At the ML-HSE06 + SOC level, AlAs₁₋ₓSbₓ (x = 0.875)/In₀.₉₃₇₅Al₀.₀₆₂₅As₀.₈₇₅P₀.₁₂₅ (substrate: InAs(110)) (remark: this method failed a lab check) shows a valence-band offset (AlAs₀.₁₂₅Sb₀.₈₇₅ minus In₀.₉₃₇₅Al₀.₀₆₂₅As₀.₈₇₅P₀.₁₂₅) of 0.23 eV.
According to ML-r2SCAN+rVV10 with HSE06 band edges, the ZrGe₂(021)/Ga₂Te₅(121) interface (remark: this method failed a lab check) has an n-type Schottky barrier height of 0.66 eV.
According to ML-r2SCAN, YW2Si2 [I4/mmm] has a plasma energy of 4.25 eV.
At the ML-r2SCAN+U level, BaSc₂O₆ [Cmcm, #63] shows a heat of formation of -2.75 eV atom⁻¹.
At the ML-HSE06 level, Sr₂ZrNiBiF₇ [P1, #1] shows a predicted E_gap of 1.16 eV.
According to ML-r2SCAN with HSE06 band edges, Mg substituting for Y in Y₂O₃ [Pnma, #62] (Δμ at the growth limit of lowest defect ΔHf) (remark: further charges may be stable) has a formation energy for EF in the middle of the band gap of 0.87 eV.
At the ML-r2SCAN+rVV10 level, R32 Ni3Se2(01-12) on I41/amd Mo2N(001) (remark: this method failed a lab check) shows a work of separation of 2.31 J/m².
According to ML-r2SCAN+rVV10, a Ni(001)/La₂SiO₅(−101) stack (remark: this method failed a lab check) has a work of separation of 1.37 J/m².
At the ML-r2SCAN level, Mo3Cd on amorphous Al2O3 (remark: a learned potential made the glass) shows a work per unit area to separate the interface without relaxation of 1.01 J/m².
According to ML-r2SCAN, Ni3Ti on amorphous ZrO2 with 4.5 O/nm² between them (remark: a learned potential made the glass; this method failed a lab check) has an eWF of 4.22 eV.
At the ML-r2SCAN level, a BaCe₄Zn₂S₂O₉(113) slab [P4/mmm, #123] shows an ionization potential (IP) of 4.58 eV.
According to ML-r2SCAN+rVV10, amorphous In62W19Zn19 oxide (remark: a learned potential made the glass) has a formation energy of -1.88 eV atom⁻¹.